formula & space group & functional & result \\
\hline
K₃YF₆ & P2₁/c & ML-r2SCAN meta-GGA & modulus of rigidity 13.2 GPa \\
silicon in nickel at 500 K & - & ML-r2SCAN meta-GGA & grain boundary segregation free energy -0.41 eV \\